Te6S3O20 in Pmn21, (110) surface | ML-DFT-r2SCAN | ionization potential: 7.56 eV
GaBaF5 (11-2) in #15 | ML-r²SCAN+U | ionization potential: 8.70 eV
Al2InNaSe6 (0001) in #163 | ML-DFT-r2SCAN | ionization potential: 6.06 eV
Cu7V2Nb14O47 (010) in #55 | ML-DFT-r2SCAN | ionization potential: 6.98 eV
SnZnAg2O4 (111) in #12 | ML-DFT-r2SCAN | ionization potential: 5.52 eV
Y2InN3 in P-3m1, (10-12) surface | ML-DFT-r2SCAN | ionization potential: 3.75 eV
SrCs2H4 (001) in #139 | ML-r²SCAN+rVV10 | ionization potential: 3.84 eV
LiGeSeS (102) in #4 | ML-DFT-r2SCAN | ionization potential: 5.54 eV
MgZnTe2 in Pna21, (110) surface | ML-r²SCAN+rVV10 | ionization potential: 5.81 eV
Ag3SbS4 (110) in #31 | ML-DFT-r2SCAN | ionization potential: 5.76 eV
ordered Mg0.5Hg0.5ThO3 (010) in #15 | ML-DFT-r2SCAN | ionization potential: 6.18 eV
Y2CS (10-10) in #194 | ML-r²SCAN+rVV10 | ionization potential: 4.06 eV
Ir2Ba5O9 (0001) in #150 | ML-DFT-r2SCAN | ionization potential: 1.69 eV
BaTm2S4 in Pnma, (121) surface | ML-r²SCAN+rVV10 (remark: 4f levels left out) | ionization potential: 5.49 eV
Sr2BeO3 (011) in #43 | ML-DFT-r2SCAN | ionization potential: 3.90 eV
ordered Sr0.5Ca1.5Si0.75Ge0.25 (10-2) in #4 | ML-DFT-r2SCAN | ionization potential: 2.56 eV